Machine-learning estimates, not calculations

* I4/mcm CuAl2(101) on C2/m Ga4GeO8(20-1): ML-predicted r2SCAN+rVV10 (remark: this method failed a lab check: work of separation) work per unit area to separate the interface into two free surfaces 1 J m-2
* Pmmn Cu3Sn(001) on Pm-3m CsCl(110): ML-predicted r2SCAN+rVV10 (remark: this method failed a lab check: work of separation) work per unit area to separate the interface into two free surfaces 0.3 J m-2
* Im-3m W(100) on P42/mnm ZnSb2O6(100): ML-predicted r2SCAN+rVV10 (remark: this method failed a lab check: work of separation) work per unit area to separate the interface into two free surfaces 4.1 J m-2
* Ti3AlC2(0001) on a TbMg(100) substrate: ML-predicted r2SCAN+rVV10 work per unit area to separate the interface into two free surfaces 2.9 J m-2
* YPt3(110) on a hexagonal Co(10-10) substrate: ML-predicted r2SCAN+rVV10 work per unit area to separate the interface into two free surfaces 4.2 J m-2
* Ni3Sn4(100) on a CsF(100) substrate: ML-predicted r2SCAN+rVV10 (remark: this method failed a lab check: work of separation) work per unit area to separate the interface into two free surfaces 0.7 J m-2
* Ir(100) on a hexagonal NbN(10-10) substrate: ML-predicted r2SCAN+rVV10 work per unit area to separate the interface into two free surfaces 3.4 J m-2
* VRh3(110) on a Sc2Se3(001) substrate: ML-predicted r2SCAN+rVV10 (remark: this method failed a lab check: work of separation) work per unit area to separate the interface into two free surfaces 2.2 J m-2
* Ta(110)/Mo-terminated SrMoO3(001): ML-predicted r2SCAN+rVV10 (remark: this method has passed no lab check, and failed one on pairs that react) reversible work per unit area to separate the interface into two free surfaces 3.7 J m-2
* Im-3m Nb(111) on C2/m Ni3Sn4(001): ML-predicted r2SCAN+rVV10 work per unit area to separate the interface into two free surfaces 3.1 J m-2
* RhF3(01-12) on a Na2Se(111) substrate: ML-predicted r2SCAN+rVV10 work per unit area to separate the interface into two free surfaces 1.1 J m-2
* P6/mmm YGa2(11-20) on Fm-3m Li2O(111): ML-predicted r2SCAN+rVV10 (remark: this method failed a lab check: work of separation) work per unit area to separate the interface into two free surfaces 0.7 J m-2
* Fe(110) on WO3(010) (monoclinic tungsten trioxide structure): ML-predicted r2SCAN+rVV10 (remark: this method failed a lab check: a work of adhesion's change between two substrates) reversible work per unit area to separate the interface into two free surfaces 1.5 J m-2
* Ti5Si3(0001) on a Cs2O(0001) substrate: ML-predicted r2SCAN+rVV10 (remark: this method failed a lab check: work of separation) work per unit area to separate the interface into two free surfaces 1.6 J m-2
* Fm-3m Ag(100) on Pm-3m PbTiO3(100): ML-predicted r2SCAN+rVV10 (remark: this method failed a lab check: work of separation) work per unit area to separate the interface into two free surfaces 1.1 J m-2
* Y3Ge5(010) on a LaRhO3(110) substrate: ML-predicted r2SCAN+rVV10 (remark: this method failed a lab check: work of separation) work per unit area to separate the interface into two free surfaces 3 J m-2